Learned estimates of DFT results for known or invented materials (not first-principles results):

## InSr on top of a-HfO2
ML-DFT (r2SCAN) results
remark: a learned potential made the glass
rigid work of separation: 2.15 J/m²

## Cr3La on top of a-SiO2
ML-DFT (r2SCAN) results
remark: a learned potential made the glass
rigid work of separation: 2.13 J/m²

## Al3Cd on amorphous SiO2
ML-DFT (r2SCAN) results
remark: a learned potential made the glass
rigid work of separation: 0.56 J/m²

## Mo3Ag on top of a-HfO2, with 2 O/nm² at the interface
ML-DFT (r2SCAN) results
remark: a learned potential made the glass
rigid work of separation: 2.26 J/m²

## Ti3Zr on amorphous ZrO2 with 4.5 O/nm² between them
ML-DFT (r2SCAN) results
remark: a learned potential made the glass
rigid work of separation: 4.08 J/m²

## W3Nb on top of a-Al2O3, with 7 O/nm² at the interface
ML-DFT (r2SCAN) results
remark: a learned potential made the glass
rigid work of separation: 2.03 J/m²

## crystalline Mo3Pd on amorphous SiO2
ML-DFT (r2SCAN) results
remark: a learned potential made the glass
rigid work of separation: 1.38 J/m²

## Au3Ni on amorphous ZrO2
ML-DFT (r2SCAN) results
remark: a learned potential made the glass
rigid work of separation: 0.84 J/m²

## AuHf on top of a-ZrO2
ML-DFT (r2SCAN) results
remark: a learned potential made the glass
rigid work of separation: 3.51 J/m²

## Cr3Al on top of a-SiO2
ML-DFT (r2SCAN) results
remark: a learned potential made the glass
rigid work of separation: 0.97 J/m²

## In3Ru on top of a-HfO2
ML-DFT (r2SCAN) results
remark: a learned potential made the glass
rigid work of separation: 0.48 J/m²

## Sc3Zr on top of a-SiO2
ML-DFT (r2SCAN) results
remark: a learned potential made the glass
rigid work of separation: 3.89 J/m²

## LaZr on top of a-HfO2, with 4.5 O/nm² at the interface
ML-DFT (r2SCAN) results
remark: a learned potential made the glass
rigid work of separation: 3.46 J/m²

## Lu3Rh on top of a-ZrO2
ML-DFT (r2SCAN) results
remark: a learned potential made the glass
rigid work of separation: 4.31 J/m²

## MgSc on top of a-SiO2
ML-DFT (r2SCAN) results
remark: a learned potential made the glass
rigid work of separation: 1.87 J/m²

## Cu3W on top of a-HfSiO4
ML-DFT (r2SCAN) results
remark: a learned potential made the glass
rigid work of separation: 0.78 J/m²

## Be3Pt on top of a-HfO2
ML-DFT (r2SCAN) results
remark: a learned potential made the glass
rigid work of separation: 3.46 J/m²

## crystalline Ta3N on top of a-HfSiO4, with 7 O/nm² at the interface
ML-DFT (r2SCAN) results
remark: a learned potential made the glass
rigid work of separation: 1.82 J/m²

## crystalline Nb3HfN4 on top of a-HfO2, with 4.5 O/nm² at the interface
ML-DFT (r2SCAN) results
remark: a learned potential made the glass
rigid work of separation: 4.68 J/m²

## Nb3Y on top of a-HfO2
ML-DFT (r2SCAN) results
remark: a learned potential made the glass
rigid work of separation: 3.32 J/m²

## W3N on top of a-HfO2, with 7 O/nm² at the interface
ML-DFT (r2SCAN) results
remark: a learned potential made the glass
rigid work of separation: 3.35 J/m²

## largely disordered Au3Al on top of a-ZrO2
ML-DFT (r2SCAN) results
remark: a learned potential made the glass
rigid work of separation: 1.74 J/m²

## TiIr on top of a-Al2O3
ML-DFT (r2SCAN) results
remark: a learned potential made the glass
rigid work of separation: 2.82 J/m²

## largely disordered AlTc on amorphous Al2O3
ML-DFT (r2SCAN) results
remark: a learned potential made the glass
rigid work of separation: 2.30 J/m²